Nb6C5 on top of Ge(110) / ML-DFT (r2SCAN) / γ_int 1.10 J/m²
Ta3Sn on 4H-SiC(000-1) / ML-DFT (r2SCAN) / γ_int 1.49 J/m²
ScAl3 on top of 4H-SiC(0001) / ML-DFT (r2SCAN) / γ_int 1.61 J/m²
Be on β-Ga2O3(-201) / ML-DFT (r2SCAN) / γ_int -3.80 J/m²
WGe2 on top of 4H-SiC(0001) / ML-DFT (r2SCAN) / γ_int 2.04 J/m²
ZrIr2 on BeTe(001) / ML-DFT (r2SCAN) / γ_int 0.94 J/m²
Sc5Si3 on top of CdS(0001) / ML-DFT (r2SCAN) / γ_int -1.67 J/m²
Hf2Si on AlGaAs2(110) / ML-DFT (r2SCAN) / γ_int 0.90 J/m²
Yb3Si5 on GaN(0001) / ML-DFT (r2SCAN) / γ_int 1.01 J/m²
LuB2 on top of InP(100) / ML-DFT (r2SCAN) / γ_int 0.60 J/m²
Pd on top of Si(100), with Se segregation / ML-DFT (r2SCAN) / γ_int -3.44 J/m²
ZrRh3 on top of GaAs(110) / ML-DFT (r2SCAN) / γ_int 0.24 J/m²
RhSb on O-terminated diamond(110) / ML-DFT (r2SCAN) / γ_int 1.96 J/m²
Ca5Ag3 on top of β-Ga2O3(001) / ML-DFT (r2SCAN) / γ_int -3.56 J/m²
YAg on top of 3C-SiC(100) / ML-DFT (r2SCAN) / γ_int 1.37 J/m²
NiSb2 on top of Si(111) / ML-DFT (r2SCAN) / γ_int 0.54 J/m²